Surrogate-model predictions

crystal & space group & case & method & result \\
\hline
monoclinic HfO2 & - & substitutional fluorine on the oxygen sublattice next to lanthanum replacing a hafnium atom & ML-HSE06 & binding energy (positive if they attract) (F_O(-1) + La_Hf(-1) → F_O–La_Hf(-2)) 0.54 eV \\
rutile GeO2 & - & single K atom replacing Ge next to a single Y atom replacing Ge & ML-HSE06 & complex binding energy with E_F at the valence band's top 0.88 eV \\
wurtzite AlN & P63mc & Cl on N's site next to interstitial Fe & estimated HSE06 & binding energy of the +4 complex -2.01 eV \\
rock-salt MgO & - & nearest-neighbour pair of the F-on-O substitution and an empty O lattice site & surrogate HSE06 & binding energy evaluated at the conduction band's bottom 0.16 eV \\